# Neural-network predictions for known or invented materials (not simulated directly)

ML-HSE06 + spin-orbit coupling run on In0.125Ga0.875As0.9375P0.0625/In0.25Al0.75P on InP(001) (remark: this method failed a lab check) finished: hole barrier from In0.125Ga0.875As0.9375P0.0625 into In0.25Al0.75P = 0.7 eV
ML-r2SCAN+rVV10 run on monoclinic BeAl4S7 (space group C2), neutral Al vacancy, in the aluminum-rich limit finished: formation energy E_f = 5.6 eV